Formula & Symmetry & Functional & Δn at 589 nm \\
\hline
Al$_5$In$_5$Te$_6$O$_4$ & Fdd2 & ML-r²SCAN+rVV10 shifted to the HSE06 gap & 0.67 \\
GdTl2O4 & C2/c & ML-r²SCAN shifted to the HSE06 gap & 0.37 \\
Ag$_2$SeCl$_8$ & P$\bar{1}$ & ML-r²SCAN+rVV10 shifted to the HSE06 gap & 1.05 \\
MgSnS2 & Pnma & ML-r²SCAN+rVV10 shifted to the HSE06 gap & 0.234 \\
CaMoO$_4$ & Cmc2$_1$ & ML-r²SCAN shifted to the HSE06 gap & 0.096 \\
Rb$_2$CdLa(SH)S$_3$ & P$\bar{1}$ & ML-r²SCAN+rVV10 shifted to the HSE06 gap & 0.079 \\
Rb₂UI₆ & #12 & ML-r²SCAN+U shifted to the HSE06 gap & 0.0240 \\
C12H10Cd2N16 & P-1 & ML-r²SCAN+rVV10 shifted to the HSE06 gap & 0.83 \\
CuInGeBr4 & I-4 & ML-r²SCAN+rVV10 shifted to the HSE06 gap & 0.094 \\
Li$_2$BaPuF$_8$ & C2 & ML-r²SCAN shifted to the HSE06 gap & 0.034 \\
Ba$_8$Fe$_9$C$_2$S$_6$O$_{15}$ & Cmcm & ML-r²SCAN shifted to the HSE06 gap & 0.45 \\
KInCu$_2$Ag$_4$I$_6$Cl$_4$ & P$\bar{1}$ & ML-r²SCAN+rVV10 shifted to the HSE06 gap & 0.181 \\
Zn2Ti3O8 & C2/m & ML-r²SCAN+U shifted to the HSE06 gap & 0.192 \\
Na4Ca4Sn2Pt5O20 & P21 & ML-r²SCAN shifted to the HSE06 gap & 0.152 \\
Rb$_4$ZnBi$_2$ & R$\bar{3}$m & ML-r²SCAN+rVV10 shifted to the HSE06 gap & 1.28 \\
B$_{26}$H$_{34}$P$_2$O$_4$S$_4$ & Pmc2$_1$ & ML-r²SCAN+rVV10 shifted to the HSE06 gap & 0.095 \\
RaCr$_3$O(PO$_4$)$_3$ & P2$_1$/m & ML-r²SCAN+U shifted to the HSE06 gap & 0.043 \\
LaOI & P4/nmm & ML-r²SCAN shifted to the HSE06 gap & 0.078 \\
Pb$_3$In$_2$Se$_6$ & C2/c & ML-r²SCAN+rVV10 shifted to the HSE06 gap & 0.37 \\
Zr2RuPtBi2 & I-42d & ML-r²SCAN shifted to the HSE06 gap & 0.060 \\
Rb$_2$Pb(OH)$_6$ & P2$_1$/c & ML-r²SCAN shifted to the HSE06 gap & 0.0239 \\
LaW$_2$O$_5$ & C2 & ML-r²SCAN shifted to the HSE06 gap & 0.72 \\
SrCo(AsO$_4$)$_2$ & R$\bar{3}$ & ML-r²SCAN+U shifted to the HSE06 gap & 0.081 \\
NaTlBr$_2$ & R$\bar{3}$m & ML-r²SCAN+rVV10 shifted to the HSE06 gap & 0.068 \\